In place of calculations or measurements, all entries below give a machine-learned model's estimate of what the named method would yield. Some random noise has been added.

What does ML-predicted hybrid DFT (HSE06) give for the attachment energy (one extra neutral interstitial joining a neutral cluster, positive if bound) of Si containing one Pd atom in an interstitial position attached to the vacancy-centred Mg2V cluster? 2.3 eV.
Estimated interfacial segregation energy for interstitial Ni in the interfacial region of Hf (hcp)/SiGe (001) (remark: an idealized interface) (ML-predicted DFT (r2SCAN)): about -2.2 eV.
For Al3Sc (111) on ZrC (001) with F at 0.85 monolayer coverage between them (remark: not checked against measurements), the impurity-modified work of separation expected from ML-predicted DFT (r2SCAN) is 0.8 J/m^2.
We report the ML-predicted DFT (r2SCAN) work of separation after relaxation for LaPO4 (010) covered first with 9.3e14 Cl atoms per square centimetre and then with W (110) (remark: not checked against measurements) as 0.00 J/m^2.
[ML-predicted hybrid DFT (HSE06)] The complex binding energy (positive = bound) for neutral defects for the S_Si-Pt_Si complex in zincblende SiGe (ordered alloy phase) is about 1.7 eV.
If you need the E_b (neutral pair from neutral constituents, energy released on pairing) for a nearest-neighbor W(i)–O(i) pair in zinc-blende AlAs, ML-predicted hybrid DFT (HSE06) gives 0.7 eV.
